{"compound": "monoclinic Sn3Sr7O2", "space_group": "No. 6", "method": "ML-r²SCAN", "estimated band gap [eV]": 0.04}